Formula	Functional	Mass per unit volume [g/cm³]
amorphous Ge18Si16Se52Te14	an ML model of a learned potential	3.88
amorphous As74Se26	an ML model of a learned potential	4.45